BaFeAs in P6₃/mmc was studied in ML-r2SCAN, where its elastic shear modulus equals 28.3 GPa. ZrRh₂Cu in Fm3̄m was studied in ML-r2SCAN, where its bulk modulus B equals 196 GPa. Within ML-r2SCAN, from the Fermi surface, MgZn₁₇In in R3m is found to have a mean free-carrier plasma frequency ωpl of 5.71 eV. Within ML-r2SCAN, Ba8In4Si4Ag2Sn7 in C2/m is found to have a bulk modulus B of 39.5 GPa. Within ML-HSE06, an In-for-Sn substitution in Cu₂CdSnTeSe₃ in Cm (remark: further charges may be stable) is found to have an E(+/0) - E_VBM of 0.01 eV. Sr₄HfIr₂O₁₀ in Cmc2₁ was studied in ML-HSE06, where its predicted energy gap equals 0.92 eV. SrIr2Sb2 in C2/c was studied in ML-r2SCAN, where its ΔEf equals -0.57 eV atom⁻¹. Within ML-r2SCAN, Pb2ScSbO6 in Pa-3 is found to have a hole mass of 1.80 m₀. an amorphous Ti₀.₆Tb₀.₄O₁.₈ gate dielectric on GaN was studied in ML-r2SCAN with hybrid band edges (remark: a learned potential made the glass; this method failed a lab check; 4f levels left out), where its conduction-edge offset (barrier for electrons) equals 0.96 eV. Within ML-r2SCAN+rVV10, the (101̄10) surface plane of InP₂Te₄ in R3̄m is found to have an E_vac − EF of 4.60 eV. CsAcSeS in R3m was studied in ML-HSE06, where its predicted energy gap equals 3.31 eV. The (310) surface of BiSi2N2 in Cmc21 was studied in ML-r2SCAN, where its surface energy per unit area equals 1.13 J/m2. Within ML-r2SCAN, Ta₄TcC₃ in P6₃/mmc is found to have a predicted energy gap of 0.00 eV. Within ML-r2SCAN+rVV10 with HSE06 band edges, the InGaO₃(0001)/Ca₃BN₃(110) interface is found to have a ΔEv (film relative to the substrate) of -3.53 eV. a-(SiO₂)₀.₉₁₉(Y₂O₃)₀.₀₄₉(P₂O₅)₀.₀₃₂ was studied in ML-r2SCAN+rVV10 (remark: a learned potential made the glass), where its dens. equals 2.49 g/cm³. IrSb₂ in P2₁/c was studied in ML-r2SCAN, where its ε∞ equals 21.4.